# Output of a DFT surrogate (not simulated directly)

## Ca2Pd4SnGe3 (P-4m2)
ML-r2SCAN results
absorptance averaged over the solar spectrum in the opaque limit: 31 %

## Lu₃Mg₄Sn₂ (C2/m, no. 12)
ML-r2SCAN results
absorptance averaged over the solar spectrum in the opaque limit: 43 %

## Pt₆Ga₅In (P2/m, no. 10)
ML-r2SCAN results
absorptance averaged over the solar spectrum in the opaque limit: 36 %

## Sr₃NiGe₃ (C2/m, no. 12)
ML-r2SCAN results
absorptance averaged over the solar spectrum in the opaque limit: 56 %

## CuAsSe2 (Cm)
ML-r2SCAN+rVV10 results
absorptance averaged over the solar spectrum in the opaque limit: 64 %

## Hf₄P₂SbTe (P-6m2, no. 187)
ML-r2SCAN results
absorptance averaged over the solar spectrum in the opaque limit: 48 %

## Sr2Be4Co9Bi4Pt8 (P-4m2)
ML-r2SCAN+rVV10 results
absorptance averaged over the solar spectrum in the opaque limit: 42 %

## GaRh2Zn (P4/mmm)
ML-r2SCAN results
absorptance averaged over the solar spectrum in the opaque limit: 43 %

## Hf3Zn4InFeNi3 (I4mm)
ML-r2SCAN results
absorptance averaged over the solar spectrum in the opaque limit: 45 %

## Sc₄Pd₅Zn₂ (P2/m, no. 10)
ML-r2SCAN results
absorptance averaged over the solar spectrum in the opaque limit: 40 %

## FePd₄B₄ (P4₂/n, no. 86)
ML-r2SCAN results
absorptance averaged over the solar spectrum in the opaque limit: 44 %

## La₃In₄Ge₄ (Immm, no. 71)
ML-r2SCAN results
absorptance averaged over the solar spectrum in the opaque limit: 36 %

## Mg6CoGa2 (Imm2)
ML-r2SCAN results
absorptance averaged over the solar spectrum in the opaque limit: 28 %

## LaMgTiAl₂Ag₂ (P-3m1, no. 164)
ML-r2SCAN results
absorptance averaged over the solar spectrum in the opaque limit: 45 %

## CaLa₂Sb₂ (P4/mbm, no. 127)
ML-r2SCAN+rVV10 results
absorptance averaged over the solar spectrum in the opaque limit: 59 %

## Zr3Ti3Cu2N2 (P-1)
ML-r2SCAN results
absorptance averaged over the solar spectrum in the opaque limit: 45 %